Values estimated by a neural network for known or invented materials

formula, symmetry, case, functional, remark, result
a-Ti0.65Si0.35O2, -, -, ML-r²SCAN+rVV10, a learned potential made the glass, Young's modulus 86 GPa
film of Au(100) on cubic La2O3(110), -, -, ML-r²SCAN+rVV10, this method failed a lab check, work of interfacial separation 0.92 J m-2
LiTcPd3F15, P4/mmm, -, ML-HSE06 hybrid DFT, -, predicted E_gap 1.62 eV
CsSb(PO4)2, P-3, point defect C(Sb), ML-HSE06 hybrid DFT, further charges may be stable, trap level Et − Ev (-/0) 1.49 eV
SrVO3F, P21/c, -, ML-r2SCAN meta-GGA, -, hole mass 6.1 m_0
Au2(SeO3)2(SeO4), Cmc21, F on O's site, ML-DD-RSH-CAM, further charges may be stable, trap level Et − Ev (0/+) 2.75 eV
Ge(100) with a Nb4N5 overlayer, -, -, ML-r2SCAN meta-GGA, -, interface energy per unit area 1.70 J m-2
Ir4As3Se, Pm, -, ML-r²SCAN+rVV10, -, predicted E_gap 0.00 eV